Rough figures, taken from calculations and perturbed at random.

Density functional theory with approximate r²SCAN with HSE06 band edges puts the n-type barrier height for an Er/4H-SiC(000-1) stack (remark: this method failed its lab check; 4f levels left out) at about 2.1 eV.
If approximate r²SCAN+rVV10 with HSE06 band edges is used for the Ti3SiC2(10-12)/Cu2CdGeTe4(001) interface (remark: this method failed a lab check: a barrier's change between two metals on one substrate), the resulting n-type barrier height is 0.67 eV.
What does approximate r²SCAN with HSE06 band edges give for the n-type barrier height of AuGa2 on CdZnTe2(001) (remark: this method failed a lab check: a barrier's change between two contacts on one III–V crystal; this method failed a lab check: a barrier's change between two nitrides or other such compounds on Si or Ge)? 0.7 eV.
When a PdIn/c-BN(001) stack (remark: this method failed its lab check) is treated with approximate r²SCAN with HSE06 band edges, the n-type barrier height is about 3.13 eV.
Estimated n-type barrier height for the VB(010)/cubic GaN(110) interface (remark: this method failed a lab check: a barrier's change between two metals on one substrate) (approximate r²SCAN+rVV10 with HSE06 band edges): about 0.63 eV.
Question: For the Fe2B(001)/ZrGeO4(001) interface (remark: this method failed a lab check: a barrier's change between two metals on one substrate), what is the n-type barrier height in approximate r²SCAN+rVV10 with HSE06 band edges? Answer: about 1.6 eV.
The approximate r²SCAN with HSE06 band edges prediction for the n-type barrier height of a Zr2Pd/AlN(000-1) stack (remark: this method failed its lab check) is about 0.3 eV.
Note that the approximate r²SCAN+rVV10 with HSE06 band edges n-type barrier height for the Sn(101)/K3AuO(110) interface (remark: this method failed a lab check: a barrier's change between two metals on one substrate) is about -0.4 eV.
